ML estimates for known or invented materials.

orthorhombic CrO3 (chromium trioxide) [Pnma, no. 62] | ML-r2SCAN+rVV10 | width of the largest phonon bandgap 262 cm^-1
Zn3FeSe4 [P-43m] | ML-r2SCAN | width of the largest phonon bandgap 12 cm^-1
monoclinic CrCd4Ni7O20 [P2/c, no. 13] | ML-r2SCAN+U | width of the largest phonon bandgap 4 cm^-1
monoclinic AgGaIn4S8 [Pc, no. 7] | ML-r2SCAN | width of the largest phonon bandgap 27 cm^-1
SrCaTeSe [P63mc] | ML-r2SCAN+rVV10 | width of the largest phonon bandgap 2 cm^-1
tetragonal CdZnGe2As4 [I-42m, no. 121] | ML-r2SCAN | width of the largest phonon bandgap 7 cm^-1
monoclinic RhPd3P4 [P21/m, no. 11] | ML-r2SCAN | width of the largest phonon bandgap 20 cm^-1
triclinic NaCeScAgAuS5 [P-1, no. 2] | ML-r2SCAN | width of the largest phonon bandgap 8 cm^-1
monoclinic CoPdTiSe4 [Cm, no. 8] | ML-r2SCAN | width of the largest phonon bandgap 10 cm^-1
rhombohedral K3ReTeO8 [R3m, no. 160] | ML-r2SCAN | width of the largest phonon bandgap 245 cm^-1
triclinic Y2SiO4(CO3) [P-1, no. 2] | ML-r2SCAN | width of the largest phonon bandgap 291 cm^-1
monoclinic Ca2SiTeO6 [P21/c, no. 14] | ML-r2SCAN+U | width of the largest phonon bandgap 123 cm^-1